Calculated results with some random noise added

compound	symmetry	case	functional	result
SiC	P63mc	C-site N with an adjacent C vacancy in charge state -1, 4H	approximate r2SCAN	migration barrier (within the (0 0 1) plane) 3.4 eV
monoclinic HfO2	P21/c	nearest-neighbour pair of La substituting for Hf and the H_i defect	approximate HSE06	ε(0/-2) − E_V 5.09 eV